Output of a DFT surrogate for materials that may not exist

ML-DFT-r2SCAN gives amorphous SiO2/HfO2 with an oxide layer of 50% Ba and 50% Ge (remark: a learned potential made the glass; this method failed a lab check; the HfO2 is largely crystalline) a gate threshold voltage shift of -0.804 V.
ML-DFT-r2SCAN gives the amorphous SiO2/HfO2 interface modified by an oxide layer of 50 at.% Al and 50 at.% Ga on a cation basis (remark: a learned potential made the glass; this method failed a lab check; the HfO2 is largely crystalline) a gate threshold voltage shift of 0.166 V.
ML-DFT-r2SCAN predicts that amorphous SiO2/HfO2 with an oxide layer of 75% Ba and 25% Lu (remark: a learned potential made the glass; this method failed a lab check; the HfO2 is largely crystalline) has a gate threshold voltage shift of -1.128 V.
ML-DFT-r2SCAN gives amorphous SiO2/HfO2 with an oxide layer of 75% Sn and 25% Sr (remark: a learned potential made the glass; this method failed a lab check; the HfO2 is largely crystalline) a gate threshold voltage shift of -0.348 V.
ML-DFT-r2SCAN gives the amorphous SiO2/HfO2 interface modified by an oxide layer of 75 at.% Sn and 25 at.% Ti on a cation basis (remark: a learned potential made the glass; this method failed a lab check; the HfO2 is largely crystalline) a gate threshold voltage shift of -0.071 V.
ML-DFT-r2SCAN gives the amorphous SiO2/HfO2 interface modified by an oxide layer of 75 at.% Sn and 25 at.% P on a cation basis (remark: a learned potential made the glass; this method failed a lab check; the HfO2 is largely crystalline) a gate threshold voltage shift of -0.159 V.
ML-DFT-r2SCAN predicts that amorphous SiO2/HfO2 with an oxide layer of 50% La and 50% Yb (remark: a learned potential made the glass; this method failed a lab check; the HfO2 is largely crystalline) has a gate threshold voltage shift of -0.468 V.
ML-DFT-r2SCAN predicts that the amorphous SiO2/HfO2 interface modified by an oxide layer of 75 at.% Po and 25 at.% V on a cation basis (remark: a learned potential made the glass; this method failed a lab check; the HfO2 is largely crystalline) has a gate threshold voltage shift of -0.856 V.
ML-DFT-r2SCAN predicts that the amorphous SiO2/HfO2 interface modified by an oxide layer of 50 at.% Ca and 50 at.% Lu on a cation basis (remark: a learned potential made the glass; this method failed a lab check; the HfO2 is largely crystalline) has a gate threshold voltage shift of -0.593 V.
ML-DFT-r2SCAN gives the amorphous SiO2/HfO2 interface modified by an oxide layer of 75 at.% Tb and 25 at.% V on a cation basis (remark: a learned potential made the glass; this method failed a lab check; the HfO2 is largely crystalline) a gate threshold voltage shift of -0.314 V.
ML-DFT-r2SCAN gives the amorphous SiO2/HfO2 interface modified by an oxide layer of 50 at.% Tb and 50 at.% Ti on a cation basis (remark: a learned potential made the glass; this method failed a lab check; the HfO2 is largely crystalline) a gate threshold voltage shift of -0.205 V.
ML-DFT-r2SCAN gives the amorphous SiO2/HfO2 interface modified by an oxide layer of 50 at.% Ca and 50 at.% Dy on a cation basis (remark: a learned potential made the glass; this method failed a lab check; the HfO2 is largely crystalline) a gate threshold voltage shift of -0.663 V.
ML-DFT-r2SCAN predicts that the amorphous SiO2/HfO2 interface modified by an oxide layer of 75 at.% Al and 25 at.% Ta on a cation basis (remark: a learned potential made the glass; this method failed a lab check; the HfO2 is largely crystalline) has a gate threshold voltage shift of 0.147 V.
ML-DFT-r2SCAN predicts that the amorphous SiO2/HfO2 interface modified by an oxide layer of 75 at.% In and 25 at.% V on a cation basis (remark: a learned potential made the glass; this method failed a lab check; the HfO2 is largely crystalline) has a gate threshold voltage shift of -0.130 V.
ML-DFT-r2SCAN predicts that amorphous SiO2/HfO2 with an oxide layer of 75% Te and 25% Sr (remark: a learned potential made the glass; this method failed a lab check; the HfO2 is largely crystalline) has a gate threshold voltage shift of -0.893 V.
ML-DFT-r2SCAN gives PmO_x-inserted amorphous SiO2/HfO2 at a cation dose of 10.9×10¹⁴ cm⁻² (remark: a learned potential made the glass; this method failed a lab check; the HfO2 is largely crystalline) a gate threshold voltage shift of -0.546 V.
ML-DFT-r2SCAN gives amorphous SiO2/HfO2 with an oxide layer of 50% Sm and 50% Nd (remark: a learned potential made the glass; this method failed a lab check; the HfO2 is largely crystalline) a gate threshold voltage shift of -0.547 V.
ML-DFT-r2SCAN predicts that the amorphous SiO2/HfO2 interface modified by an oxide layer of 75 at.% Mg and 25 at.% Y on a cation basis (remark: a learned potential made the glass; this method failed a lab check; the HfO2 is largely crystalline) has a gate threshold voltage shift of -0.366 V.
ML-DFT-r2SCAN gives RbO_x-inserted amorphous SiO2/HfO2 at a cation dose of 10.9×10¹⁴ cm⁻² (remark: a learned potential made the glass; this method failed a lab check; the HfO2 is largely crystalline) a gate threshold voltage shift of -2.192 V.
ML-DFT-r2SCAN predicts that the amorphous SiO2/HfO2 interface modified by an oxide layer of 75 at.% Sc and 25 at.% Te on a cation basis (remark: a learned potential made the glass; this method failed a lab check; the HfO2 is largely crystalline) has a gate threshold voltage shift of -0.282 V.
ML-DFT-r2SCAN predicts that the amorphous SiO2/HfO2 interface modified by an oxide layer of 50 at.% Nd and 50 at.% Mg on a cation basis (remark: a learned potential made the glass; this method failed a lab check; the HfO2 is largely crystalline) has a gate threshold voltage shift of -0.487 V.
ML-DFT-r2SCAN predicts that the amorphous SiO2/HfO2 interface modified by an oxide layer of 75 at.% Po and 25 at.% Ra on a cation basis (remark: a learned potential made the glass; this method failed a lab check; the HfO2 is largely crystalline) has a gate threshold voltage shift of -1.104 V.
ML-DFT-r2SCAN gives amorphous SiO2/HfO2 with an oxide layer of 50% Bi and 50% Yb (remark: a learned potential made the glass; this method failed a lab check; the HfO2 is largely crystalline) a gate threshold voltage shift of -0.540 V.
ML-DFT-r2SCAN predicts that the amorphous SiO2/HfO2 interface modified by an oxide layer of 75 at.% Ba and 25 at.% Sc on a cation basis (remark: a learned potential made the glass; this method failed a lab check; the HfO2 is largely crystalline) has a gate threshold voltage shift of -1.135 V.
ML-DFT-r2SCAN predicts that amorphous SiO2/HfO2 with an oxide layer of 50% In and 50% W (remark: a learned potential made the glass; this method failed a lab check; the HfO2 is largely crystalline) has a gate threshold voltage shift of -0.205 V.
ML-DFT-r2SCAN predicts that the amorphous SiO2/HfO2 interface modified by an oxide layer of 50 at.% Rb and 50 at.% Ge on a cation basis (remark: a learned potential made the glass; this method failed a lab check; the HfO2 is largely crystalline) has a gate threshold voltage shift of -1.126 V.
ML-DFT-r2SCAN predicts that the amorphous SiO2/HfO2 interface modified by an oxide layer of 75 at.% Sc and 25 at.% Nb on a cation basis (remark: a learned potential made the glass; this method failed a lab check; the HfO2 is largely crystalline) has a gate threshold voltage shift of -0.095 V.
ML-DFT-r2SCAN predicts that an amorphous SiO2/HfO2 stack with a layer of tungsten oxide (remark: a learned potential made the glass; this method failed a lab check; the HfO2 is largely crystalline) has a gate threshold voltage shift of -0.222 V.
ML-DFT-r2SCAN predicts that the amorphous SiO2/HfO2 interface modified by an oxide layer of 75 at.% Te and 25 at.% Y on a cation basis (remark: a learned potential made the glass; this method failed a lab check; the HfO2 is largely crystalline) has a gate threshold voltage shift of -0.692 V.
ML-DFT-r2SCAN gives amorphous SiO2/HfO2 with an oxide layer of 75% Cs and 25% Mn (remark: a learned potential made the glass; this method failed a lab check; the HfO2 is largely crystalline) a gate threshold voltage shift of -1.743 V.
ML-DFT-r2SCAN predicts that the amorphous SiO2/HfO2 interface modified by an oxide layer of 50 at.% In and 50 at.% Tl on a cation basis (remark: a learned potential made the glass; this method failed a lab check; the HfO2 is largely crystalline) has a gate threshold voltage shift of -0.779 V.
ML-DFT-r2SCAN gives BeO_x-inserted amorphous SiO2/HfO2 at a cation dose of 3.6×10¹⁴ cm⁻² (remark: a learned potential made the glass; this method failed a lab check; the HfO2 is largely crystalline) a gate threshold voltage shift of 0.054 V.